Estimates, from a fitted model

For each compound: ML-estimated band gap [eV]; ML-estimated room-temperature thermal conductivity [W/(m K)]
Pt0.368Pd0.552Se = 0.50 3.1
Na2Zn0.05Cd0.95SiS4 = 3.3 1.3
Mg1.2Cr1.8O4 = 3.1 10
Y3GaSe6 = 2.0 1.2
Sr3Pr2P4S16 = 3.2 0.9
Li2In2Sn0.06Ge0.94Se6 = 2.3 1.7
BaZnSeO = 3.3 2.0